Estimated by a model fitted to DFT

- film of WB(001) on HoS(100): ML-r2SCAN+rVV10 work per unit area to separate the interface into two free surfaces 2.01 J/m²
- film of Cu(111) on Xe(110): ML-r2SCAN+rVV10 (remark: this method failed a lab check: work of separation) work per unit area to separate the interface into two free surfaces 0.24 J/m²
- BaSO4(100)–Ca(001) interface: ML-r2SCAN+rVV10 (remark: this method failed a lab check: a work of adhesion's change between two substrates) reversible work per unit area to separate the interface into two free surfaces 0.97 J/m²
- film of Si(110) on InGaP2(112) [zincblende (110)]: ML-r2SCAN+rVV10 work per unit area to separate the interface into two free surfaces 2.47 J/m²
- film of Ti(0001) on BaO2H2(001): ML-r2SCAN+rVV10 (remark: this method failed a lab check: work of separation) work per unit area to separate the interface into two free surfaces 1.39 J/m²
- film of Ba2NF(01-12) on BaTiSi3O9(0001): ML-r2SCAN+rVV10 work per unit area to separate the interface into two free surfaces 0.86 J/m²
- film of Cu(100) on CdO(100): ML-r2SCAN+rVV10 (remark: this method failed a lab check: work of separation) work per unit area to separate the interface into two free surfaces 1.47 J/m²
- film of HfTe3(001) on CsCl(110): ML-r2SCAN+rVV10 (remark: this method failed a lab check: work of separation) work per unit area to separate the interface into two free surfaces 0.3 J/m²
- film of ZnSe(110) on Ba3As2O8(01-12): ML-r2SCAN+rVV10 work per unit area to separate the interface into two free surfaces 0.91 J/m²
- film of PtCoO2(0001) on SrZnO2(001): ML-r2SCAN+rVV10 (remark: this method failed a lab check: work of separation) work per unit area to separate the interface into two free surfaces 2.72 J/m²
- film of ScSi(111) on VIr3(100): ML-r2SCAN+rVV10 work per unit area to separate the interface into two free surfaces 4.9 J/m²
- film of BaNbO3(110) on NaInSe2(10-14): ML-r2SCAN+rVV10 (remark: this method failed a lab check: work of separation) work per unit area to separate the interface into two free surfaces 0.72 J/m²
- film of Rh(110) on WB(001): ML-r2SCAN+rVV10 work per unit area to separate the interface into two free surfaces 4.76 J/m²
- Ba(110) on Ti-ended Ti2AlC(0001) (211 MAX structure): ML-r2SCAN+rVV10 (remark: this method has passed no lab check, and failed one on pairs that react) reversible work per unit area to separate the interface into two free surfaces 1.8 J/m²
- film of Zr(0001) on Y5Si3(0001): ML-r2SCAN+rVV10 work per unit area to separate the interface into two free surfaces 2.91 J/m²
- film of V3Si(100) on Bi4Ge3O12(100): ML-r2SCAN+rVV10 (remark: this method failed a lab check: work of separation) work per unit area to separate the interface into two free surfaces 2.58 J/m²
- P63/mmc Ru(10-11) on Pmmn Cu3Al(001): ML-r2SCAN+rVV10 work per unit area to separate the interface into two free surfaces 4.43 J/m²
- film of InS(010) on NbRuSb(110): ML-r2SCAN+rVV10 work per unit area to separate the interface into two free surfaces 2 J/m²
- Pm-3m HoTl(110) on P63/mmc MgMoN2(0001): ML-r2SCAN+rVV10 (remark: this method failed a lab check: work of separation) work per unit area to separate the interface into two free surfaces 2.5 J/m²
- film of HfH2(101) on AgYTe2(100): ML-r2SCAN+rVV10 (remark: this method failed a lab check: work of separation) work per unit area to separate the interface into two free surfaces 0.98 J/m²
- film of Ti5Al2C3(0001) on Al4CO4(110): ML-r2SCAN+rVV10 (remark: this method failed a lab check: work of separation) work per unit area to separate the interface into two free surfaces 1.84 J/m²
- Pnnm InS(100) on I-42d CuInS2(110): ML-r2SCAN+rVV10 work per unit area to separate the interface into two free surfaces 0.64 J/m²
- film of Nb2Se9(001) on SrHfO3(101): ML-r2SCAN+rVV10 work per unit area to separate the interface into two free surfaces 0.46 J/m²
- film of RuAl(100) on LaOCl(001): ML-r2SCAN+rVV10 (remark: this method failed a lab check: work of separation) work per unit area to separate the interface into two free surfaces 1.16 J/m²
- ZnAl2O4(001)–Fe(110) interface: ML-r2SCAN+rVV10 (remark: this method failed a lab check: a work of adhesion's change between two substrates) reversible work per unit area to separate the interface into two free surfaces 1.35 J/m²
- film of NaYS2(0001) on TbN(100): ML-r2SCAN+rVV10 work per unit area to separate the interface into two free surfaces 0.51 J/m²
- film of SrF2(110) on BaZnO2(01-12): ML-r2SCAN+rVV10 work per unit area to separate the interface into two free surfaces 0.99 J/m²
- film of Nb2GaC(0001) on Ba3SnO(110): ML-r2SCAN+rVV10 work per unit area to separate the interface into two free surfaces 1.57 J/m²
- film of RbLaSe2(0001) on Dy2O2Te(103): ML-r2SCAN+rVV10 work per unit area to separate the interface into two free surfaces 0.26 J/m²
- film of ZrAl3(101) on ThSe2(001): ML-r2SCAN+rVV10 (remark: this method failed a lab check: work of separation) work per unit area to separate the interface into two free surfaces 1.44 J/m²
- film of NdCd(111) on ilmenite-type CaSnO3(0001): ML-r2SCAN+rVV10 (remark: this method failed a lab check: work of separation) work per unit area to separate the interface into two free surfaces 1.99 J/m²
- TiSi-terminated Ti5Si3(0001)–Zr(0001) interface: ML-r2SCAN+rVV10 (remark: this method has passed no lab check, and failed one on pairs that react) reversible work per unit area to separate the interface into two free surfaces 3.6 J/m²